amorphous ZrNbOxNy (Zr:Nb = 86:14, O:N = 53:47) | ML-r2SCAN+rVV10 (remark: a learned potential made the glass) | mass density (ρ): 5.6 g/cm³
rhombohedral tin oxide (Sn3O) [R-3c], (11-23) face | ML-r²SCAN | γ_surf: 0.3 J/m^2
monoclinic C1 K3 O12 Ti2 V1 [Cm], at a temperature of 300 K | ML-r²SCAN | isotopically pure lattice thermal conductivity: 1.1 W/(m K)
monolayer BiOI on NbSe2 | ML-r2SCAN+rVV10 | W_ad (unrelaxed): 0.2 J/m^2